Sn(100) [I41/amd] on top of KO(111) [Cmce], fit 3
functional: ML-r2SCAN+rVV10 with HSE06 band edges
remark: this method failed a lab check
n-SBH: 3.33 eV

La8InBi3AsN3 (space group No. 160)
functional: ML-r2SCAN+rVV10
intraband plasma frequency: 1.35 eV